* hexagonal MgRu$_2$ in P6$_3$/mmc, (10$\bar{1}$1) face: ML-r²SCAN work function 4.0 eV
* monoclinic Pb$_8$Ca$_7$TaS$_{16}$ in Pm: ML-r2SCAN+rVV10 bulk modulus 54 GPa
* PdPb$_2$/c-BN(001): ML-r2SCAN with HSE06 band edges (remark: this method failed a lab check) electron barrier 3.0 eV
* tetragonal CaLa$_2$Sb$_2$Te$_3$ in P4/nmm: ML-r2SCAN+rVV10 shear modulus 29 GPa
* Gd2ThSe5 in Pnma: ML-r²SCAN electronic permittivity 9
* triclinic MoIn$_3$Al$_8$Sb$_{12}$ in P1, (112) face: ML-r2SCAN+rVV10 surface energy 0.7 J/m2
* Y5Ge4 in C2/m: ML-r²SCAN formation energy -1.0 eV/atom
* tetragonal BaGeF$_4$ in P4/nmm: ML-r2SCAN+rVV10 (remark: without LO-TO splitting) highest zone-center phonon frequency 518 cm-1